compound & symmetry & case & functional & remark & result \\
\hline
NaAgSnTe$_2$S & No. 36 & - & ML-HSE06 hybrid DFT & - & predicted band gap 1.04 eV \\
Hf2Au on Si(001), with segregated In & - & - & ML-r2SCAN meta-GGA & - & interface energy 0.60 J/m² \\
HfO$_2$–crystalline RhTa interface & - & - & ML-r2SCAN meta-GGA & a learned potential made the glass; this method failed a lab check & effective work function 4.04 eV \\
K$_5$Sb & No. 59 & (111) surface plane & ML-r2SCAN meta-GGA & - & work function 2.01 eV \\
CdTe(110) with a CuInSe$_2$(110) overlayer, coincidence cell 2 & - & - & ML-r²SCAN+rVV10 & this method failed a lab check & work of separation 0.39 J/m² \\
CoZnAuGa & No. 102 & - & ML-r2SCAN meta-GGA & - & formation energy -0.11 eV/atom \\
ordered Ta$_{0.8}$Nb$_{0.2}$Mn & No. 123 & - & ML-r2SCAN meta-GGA & - & phonon-limited resistivity at 300 K 11.3 μΩ cm \\
Sr3Sc(AlO3)3 & R-3 & Sc and Sr on each other's sites, charge: 0 & ML-r2SCAN meta-GGA & - & energy to exchange two nearby atoms 2.25 eV \\
BaLa$_6$Mg$_5$ & No. 65 & - & ML-r2SCAN meta-GGA & - & plasma frequency 2.24 eV \\
ZnSiO$_3$ & No. 15 & nitrogen substitutional on oxygen (N$_{O}$) & ML-r²SCAN with HSE06 band edges & further charges may be stable & transition level above valence band (0/-1) 2.28 eV \\
Na$_{10}$SnW$_3$S$_{16}$ & No. 20 & - & ML-r²SCANh & - & predicted band gap 2.65 eV \\
SrGa$_2$O$_2$ & No. 141 & migration of the gallium interstitial, ion charge: 1, path: the easiest & ML-r²SCAN on a learned potential's paths & - & migration barrier 0.36 eV \\
CuPd(110) on a Ni$_2$Si(100) substrate & - & - & ML-r²SCAN+rVV10 & this method failed a lab check & work of separation 3.48 J/m² \\
cubic LaAlO$_3$(110)/Si$_2$CN$_4$(100) interface & - & - & ML-r²SCAN+rVV10 with HSE06 band edges & - & valence offset (film less substrate) -0.85 eV \\
Th$_2$CoCu$_3$Si$_4$ & No. 115 & - & ML-r2SCAN meta-GGA & - & shear modulus 79 GPa \\
a-Ga$_{0.57}$Bi$_{0.43}$O$_{1.5}$ & - & - & ML-r²SCAN+rVV10 & a learned potential made the glass & Young's modulus 64 GPa \\